Calculated results with some random noise added

monoclinic O2Zr, O-site N (N_O)
functional: approximate HSE06 hybrid DFT
transition level below conduction band (+4/+2): 3.27 eV

4H-SiC (P63mc), P on C's site next to a vacancy of Si
functional: approximate HSE06 hybrid DFT
remark: P_C–v_Si can rearrange into a lower defect; v_Si(-4) may not be converged; v_Si can rearrange into a lower defect
binding energy (positive if they attract) (P_C(+1) + v_Si(-4) → P_C–v_Si(-3)): 4.24 eV

HfZrO4 (Pc), N on O's site next to N on O's site, an ordered alloy
functional: approximate HSE06 hybrid DFT
binding energy (positive if they attract) (N_O(+1) + N_O(+2) → N_O–N_O(+3)): 2.87 eV

low quartz (O2Si), Mg–C complex (Mg_Si–C_Si)
functional: approximate HSE06 hybrid DFT
remark: C_Si–Mg_Si can rearrange into a lower defect; the host may rearrange around Mg_Si(0)
binding energy (positive if they attract) (between neutral defects): 0.44 eV

monoclinic HfO2 (P21/c), C on O's site next to interstitial Cu
functional: approximate HSE06 hybrid DFT
remark: C_O–Cu_i(+7) may not be converged; C_O–Cu_i(+5) may not be converged; a level of C_O–Cu_i may be missing
transition level above valence band (+7/+5): 2.01 eV

GeO2 (P4_2/mnm), interstitial Cu diffusion, rutile, q=+2, unpaired electrons: 1
functional: approximate r2SCAN meta-GGA
migration barrier (along [0 0 1]): 0.67 eV

wurtzite GaN (P63mc), Be on Ga's site next to a vacancy of Ga
functional: approximate HSE06 hybrid DFT
remark: Be_Ga–v_Ga(-4) may not be converged; Be_Ga–v_Ga can rearrange into a lower defect
binding energy (positive if they attract) (Be_Ga(-1) + v_Ga(-3) → Be_Ga–v_Ga(-4)): -1.03 eV

bixbyite In2O3 (Ia-3), vacancy–Hf complex (Va_In–Hf_In)
functional: approximate HSE06 hybrid DFT
remark: Hf_In–v_In(+2) can rearrange into a lower defect; the host may rearrange around Hf_In–v_In(+2); the host may rearrange around v_In(+1)
binding energy (positive if they attract) (Hf_In(+1) + v_In(+1) → Hf_In–v_In(+2)): -0.11 eV

sapphire (Al2O3), Zr–C complex (Zr_Al–C_O)
functional: approximate HSE06 hybrid DFT
remark: C_O–Zr_Al(-2) is lower with its parts further apart; C_O–Zr_Al(-2) has rearranged away from the named sites; the host may rearrange around C_O–Zr_Al(-2); C_O–Zr_Al(-3) has rearranged away from the named sites; the host may rearrange around C_O–Zr_Al(-3)
transition level below conduction band (-2/-3): 0.56 eV

Ge (Fd-3m), K migration by the interstitial mechanism, diamond-cubic, charge +1
functional: approximate HSE06 hybrid DFT
migration barrier (in all three dimensions): 1.42 eV

Si, Ni–N complex (Ni_i–N_Si)
functional: approximate HSE06 hybrid DFT
remark: the host may rearrange around N_Si–Ni_i(0)
binding energy (positive if they attract) (N_Si(0) + Ni_i(0) → N_Si–Ni_i(0)): 0.46 eV

MgO (magnesium oxide), N–Li complex (N_O–Li_Mg)
functional: approximate HSE06 hybrid DFT
binding energy (positive if they attract) (Li_Mg(-1) + N_O(+1) → Li_Mg–N_O(0)): 0.55 eV